Rough figures, taken from calculations and perturbed at random.

The unrelaxed work of separation that approximate r²SCAN assigns to a crystalline Ni3Ir gate electrode on Al2O3, with 4.5 interfacial O atoms per nm² (remark: a learned potential made the glass) is about 2.08 J/m².
As for a crystalline TaZr gate electrode on HfSiO4, with 2 interfacial O atoms per nm² (remark: a learned potential made the glass), the unrelaxed work of separation with approximate r²SCAN comes out at 2.52 J/m².
In the case of a crystalline NbTc gate electrode on ZrO2, with 2 interfacial O atoms per nm² (remark: a learned potential made the glass), the unrelaxed work of separation from approximate r²SCAN is about 3.05 J/m².
In the case of monolayer SnS on Ag(110), the unrelaxed work of separation from approximate r2SCAN+rVV10 is about 1.17 J/m².
